## melt-quenched amorphous Si53Se31Sb16
ML-r2SCAN meta-GGA results
remark: a learned potential made the glass
static dielectric constant: 13

## VPtAs3 (space group Cmcm), (041) surface
ML-DFT (PBEsol) results
work function: 4.9 eV

## GaAs0.4375P0.5625–Hg0.375Mg0.625S heterointerface, coherently strained to (001)-oriented In0.9125Al0.0875As
ML-HSE06 with spin–orbit coupling results
remark: this method failed a lab check
hole barrier from the first layer into the second: 1.3 eV

## TiAl(101)/YAlO3(100) interface
ML-r2SCAN+rVV10 with HSE06 band edges results
electron barrier: 2.7 eV

## La3InSe6 (space group Cmc21), Va_{In}, at the allowed chemical potentials that minimize its formation energy
ML-r2SCAN+rVV10 with HSE06 band edges results
remark: further charges may be stable
formation energy with Fermi level in mid gap: 1.4 eV

## GdCuO2 (space group P63/mmc), at a temperature of 300 K
ML-r2SCAN meta-GGA results
isotopically pure lattice thermal conductivity: 17 W/(m K)

## Ba3Hf2O7 (space group I4/mmm)
ML-r2SCAN meta-GGA results
remark: without LO-TO splitting
highest zone-center phonon frequency: 668 cm-1

## Cd3Ta on top of a-Al2O3, with 7 interfacial O atoms per nm²
ML-r2SCAN meta-GGA results
remark: a learned potential made the glass
unrelaxed work of separation: 2.4 J/m²

## SrYO2(O2) (space group Cm)
ML-HSE06 hybrid DFT results
electronic permittivity: 3.3

## CsPuAsTe (space group R3m)
ML-r2SCAN+rVV10 results
shear modulus: 17 GPa

## amorphous Fe72P14Si14
ML-r2SCAN meta-GGA results
remark: a learned potential made the glass
density: 6.8 g/cm³

## Ag3RhHfO5 (space group Cmc21), at a temperature of 300 K
ML-r2SCAN meta-GGA results
isotopically pure lattice thermal conductivity: 4 W/(m K)

## amorphous SiO2/HfO2 with a mixed-oxide dipole layer (75% Ce, 25% Mo)
ML-r2SCAN meta-GGA results
remark: a learned potential made the glass; this method failed a lab check; the HfO2 is largely crystalline
threshold shift: -0.47 V

## hexagonal PbI2(0001) [4H polytype]/cubic Mg2Sn(110) interface, lattice match 2
ML-r2SCAN+rVV10 with HSE06 band edges results
valence offset (film less substrate): -2.7 eV

## Cd3P2 (space group Ia-3), P_{i}
ML-HSE06 hybrid DFT results
remark: further charges may be stable
transition level above valence band (0/-1): 0.8 eV

## Sc8Cu4SiTe10 (space group P42/n)
ML-r2SCAN meta-GGA results
plasma frequency: 1.6 eV

## (0001)-oriented LaCrTeO6 surface (space group P-31c), from the bulk band edges
ML-HSE06 hybrid DFT results
ionization energy: 4.9 eV

## melt-quenched amorphous Ga2O3-ZrO2-In2O3 (37.4 mol% ZrO2 and 4.9 mol% In2O3, balance Ga2O3)
ML-r2SCAN+rVV10 results
remark: a learned potential made the glass
density: 5.4 g/cm³

## Y2CdO2Cl4 (space group P-3m1), temperature: 300
ML-r2SCAN+D4 results
mean lattice thermal conductivity with one isotope of each element at 300 K by the Boltzmann equation in r2SCAN: 6 W/(m K)

## BSb3N (space group P-3)
ML-r2SCAN meta-GGA results
plasma frequency: 2.2 eV

## cubic TaN(100)/cubic RuSi(110)
ML-r2SCAN+rVV10 with HSE06 band edges results
remark: this method failed a lab check
electron barrier: 0.5 eV

## amorphous Ge29Ga6S42Se23
ML-r2SCAN+D3 results
remark: a learned potential made the glass
predicted gap without tail states: 1.9 eV

## Hf2Ni3Pd3 (space group P63/mmc)
ML-r2SCAN meta-GGA results
shear modulus: 95 GPa

## SrCaTe2 (space group C2/m)
ML-r2SCAN+rVV10 results
mean electron effective mass: 0.4 m_e